Machine-learning estimates, not calculations

crystal & theory & remark & result \\
\hline
R-3m PdCoO2 (0001) on a Pm-3m CuAu3 (100) substrate & ML-r2SCAN+rVV10 & - & work per unit area to separate the interface into two free surfaces 3.86 J m⁻² \\
I4_1/amd NbBO4 (100) on a R-3m RbNdO2 (0001) substrate & ML-r2SCAN+rVV10 & - & work per unit area to separate the interface into two free surfaces 0.6 J m⁻² \\
P4_2/mnm MoO2 (101) on a Fd-3m Mg2GeO4 (111) substrate & ML-r2SCAN+rVV10 & this method failed a lab check: work of separation & work per unit area to separate the interface into two free surfaces 3.02 J m⁻² \\
P-3m1 Sc2C(10-10) on R-3m Ba3As2O8(0001) & ML-r2SCAN+rVV10 & this method failed a lab check: work of separation & work per unit area to separate the interface into two free surfaces 1.2 J m⁻² \\
Fm-3m Al (100) on a Pm-3m HoRh (110) substrate & ML-r2SCAN+rVV10 & - & work per unit area to separate the interface into two free surfaces 3.01 J m⁻² \\
Fm-3m Au (111) on an I4_1/a CaMoO4 (101) substrate & ML-r2SCAN+rVV10 & this method failed a lab check: work of separation & work per unit area to separate the interface into two free surfaces 0.57 J m⁻² \\
Pm-3m HoTl (100) on a Cmcm ZrSi2 (010) substrate & ML-r2SCAN+rVV10 & - & work per unit area to separate the interface into two free surfaces 3.68 J m⁻² \\
P6_3mc CdBr2 (0001) [4H polytype] on an I4/mmm Pr2O2Te (101) substrate & ML-r2SCAN+rVV10 & - & work per unit area to separate the interface into two free surfaces 0.3 J m⁻² \\
P6_3/mmc Ti (0001) on a P-3m1 MgCl2 (0001) substrate & ML-r2SCAN+rVV10 & this method failed a lab check: work of separation & work per unit area to separate the interface into two free surfaces 0.27 J m⁻² \\
I222 Ag2BaSnS4 (001) on a Cmc2_1 BaZnF4 (010) substrate & ML-r2SCAN+rVV10 & - & work per unit area to separate the interface into two free surfaces 0.3 J m⁻² \\
I4_1md NbP (103) on a P-1 Bi4O7 (010) substrate & ML-r2SCAN+rVV10 & this method failed a lab check: work of separation & work per unit area to separate the interface into two free surfaces 0.55 J m⁻² \\
P-3m1 Ti2O(0001) on P-3m1 ThCu2P2(0001) & ML-r2SCAN+rVV10 & this method failed a lab check: work of separation & work per unit area to separate the interface into two free surfaces 3.34 J m⁻² \\
P4_2/mnm ZnF2 (110) on an I4_1/amd LuVO4 (100) substrate & ML-r2SCAN+rVV10 & - & work per unit area to separate the interface into two free surfaces 1.17 J m⁻² \\
Im-3m Ra (110) on a Cmcm NbB (001) substrate & ML-r2SCAN+rVV10 & - & work per unit area to separate the interface into two free surfaces 1.56 J m⁻² \\
P6_3mc CdS (10-10) on a P4/mmm K2PdCl4 (100) substrate & ML-r2SCAN+rVV10 & - & work per unit area to separate the interface into two free surfaces 0.23 J m⁻² \\
P6_3/mmc C (0001) on a R-3m SnSb2Te4 (0001) substrate & ML-r2SCAN+rVV10 & this method failed a lab check: work of separation & work per unit area to separate the interface into two free surfaces 0.27 J m⁻² \\
Fm-3m RbI (100) on a P-1 HfZrO4 (001) [baddeleyite (001)] substrate & ML-r2SCAN+rVV10 & - & work per unit area to separate the interface into two free surfaces 0.56 J m⁻² \\
P4/mmm FeNi(101) on Pnma TiSi(110) & ML-r2SCAN+rVV10 & - & work per unit area to separate the interface into two free surfaces 3.29 J m⁻² \\
P6/mmm TaB2 (10-11) on a P-42_1m BaTe3 (100) substrate & ML-r2SCAN+rVV10 & this method failed a lab check: work of separation & work per unit area to separate the interface into two free surfaces 1.38 J m⁻² \\
Pm-3m Sc3InN(110) on R-3m KYS2(10-14) & ML-r2SCAN+rVV10 & this method failed a lab check: work of separation & work per unit area to separate the interface into two free surfaces 1.1 J m⁻² \\
P4/mmm TiAl (110) on a Fm-3m TiC (100) substrate & ML-r2SCAN+rVV10 & - & work per unit area to separate the interface into two free surfaces 2.79 J m⁻² \\
Im-3m V (110) on a C2/m TiO (20-1) substrate & ML-r2SCAN+rVV10 & - & work per unit area to separate the interface into two free surfaces 3.17 J m⁻² \\
R-3m RbSmO2 (10-11) on a C2/m In2Si2O7 (010) substrate & ML-r2SCAN+rVV10 & - & work per unit area to separate the interface into two free surfaces 1.36 J m⁻² \\
P6_3/mmc Zr (10-10) on a P6_3/mmc Ti2AlC (0001) substrate & ML-r2SCAN+rVV10 & - & work per unit area to separate the interface into two free surfaces 3.74 J m⁻² \\
Fd-3m YNi2 (100) on a P-6m2 WN (10-12) substrate & ML-r2SCAN+rVV10 & - & work per unit area to separate the interface into two free surfaces 3.91 J m⁻² \\
P-3m1 ZrTe2 (0001) on a P-3m1 MgO2H2 (0001) substrate & ML-r2SCAN+rVV10 & this method failed a lab check: work of separation & work per unit area to separate the interface into two free surfaces 0.25 J m⁻² \\
Fm-3m NbN(100) on Pm-3m NdHg(100) & ML-r2SCAN+rVV10 & - & work per unit area to separate the interface into two free surfaces 2.06 J m⁻² \\
interface between Ti (0001) and Ti-ended PbTiO3 (100) & ML-r2SCAN+rVV10 & this method failed a lab check: a work of adhesion's change between two substrates & reversible work per unit area to separate the interface into two free surfaces 3.56 J m⁻² \\
interface between Ru (0001) and Mo-ended Mo2B (001) & ML-r2SCAN+rVV10 & this method has passed no lab check, and failed one on pairs that react & reversible work per unit area to separate the interface into two free surfaces 5.69 J m⁻² \\
Pm-3m SrTl (110) on a Fm-3m PtSn2 (110) substrate & ML-r2SCAN+rVV10 & - & work per unit area to separate the interface into two free surfaces 1.47 J m⁻² \\
Cmcm AgCuS (010) on a P4/nmm SrHCl (001) substrate & ML-r2SCAN+rVV10 & - & work per unit area to separate the interface into two free surfaces 0.39 J m⁻² \\
Immm RbO (011) on a C2/c BiVO4 (11-1) substrate & ML-r2SCAN+rVV10 & - & work per unit area to separate the interface into two free surfaces 0.59 J m⁻² \\